# Approximate values from a learned model for possibly hypothetical materials (not first-principles results)

Calculations on Ra3MnSb2O9 (space group P-1) (300 K) with ML-r2SCAN+U yield a lattice thermal conductivity κ_pure of isotopically pure material of 1.62 W m-1 K-1. With ML-r2SCAN+rVV10, we obtain for AgZn2GaSe4 (space group Ibam) (300 K) a lattice thermal conductivity κ_pure of isotopically pure material of 1.53 W m-1 K-1. With ML-r2SCAN+rVV10, we obtain for C18H20N2S2 (space group P-1) (300 K) a lattice thermal conductivity κ_pure of isotopically pure material of 1.69 W m-1 K-1. With ML-r2SCAN+U, we obtain for La2TbTiO6 (space group Pmmm) (at 300 K) a lattice thermal conductivity κ_pure of isotopically pure material of 2.85 W m-1 K-1. Calculations on KCeNiS3 (space group Cmcm) (temperature: 300) with ML-r2SCAN meta-GGA yield an average lattice thermal conductivity κL at room temperature without isotope scattering (Boltzmann transport equation, r2SCAN) of 1.48 W m-1 K-1. Calculations on VPO4·H2O (space group C2/c) (at 300 K) with ML-r2SCAN+U yield a lattice thermal conductivity κ_pure of isotopically pure material of 7.2 W m-1 K-1. Calculations on Mn5TiO12 (space group C2/m) (300 K) with ML-r2SCAN+U+rVV10 yield a lattice thermal conductivity κ_pure of isotopically pure material of 50 W m-1 K-1. With ML-r2SCAN meta-GGA, we obtain for ordered Ba1.5Ca0.5MgWO6 (space group R3m) (300 K) a lattice thermal conductivity κ_pure of isotopically pure material of 2.98 W m-1 K-1. With ML-r2SCAN meta-GGA, we obtain for CuAs2 (space group Pca21) an average lattice thermal conductivity κL at room temperature without isotope scattering (Boltzmann transport equation, r2SCAN) of 1.68 W m-1 K-1. With ML-r2SCAN meta-GGA, we obtain for CaSrSn (space group Pnma) (at 300 K) a lattice thermal conductivity κ_pure of isotopically pure material of 1.91 W m-1 K-1. Calculations on BaMg3Sb6Se (space group P-1) (temperature: 300) with ML-r2SCAN+rVV10 yield an average lattice thermal conductivity κL at room temperature without isotope scattering (Boltzmann transport equation, r2SCAN) of 1.20 W m-1 K-1. Calculations on ZnGa2GeAs4 (space group I-42m) (temperature: 300) with ML-r2SCAN meta-GGA yield an average lattice thermal conductivity κL at room temperature without isotope scattering (Boltzmann transport equation, r2SCAN) of 26.3 W m-1 K-1.